Estimates, from a fitted model

Columns: ML-estimated bulk modulus B [GPa]; ML-estimated Debye θ [K]; ML-estimated highest optical phonon frequency [THz]
Cmcm SrSn3O | 53 200 8.76
Zn0.94Fe0.06Se | 63 270 6.89
ordered Mg0.5Zn0.5F2 | 95 470 16.7
BaAsNiF | 64 260 8.38
Mg6Te5H6Pd3O27 | 93 450 51.3
SnTe0.01S0.99 | 35.2 220 8.27
Ca(RhSb3)4 | 95 260 6.85
Pn-3m In2CuC2 | 85 290 29.0
Fe0.95Ni0.05 | 153 450 9.41
MgGa2H5 | 22.7 340 57.2
ScTlB2O6 | 149 490 37.8
Fe4Gd | 115 340 9.06
Zr2B | 133 420 15.6
Tl3VF14 | 29.4 200 21.1
HfGa2O5 | 170 480 25.3
Co2Sn4O | 115 280 11.2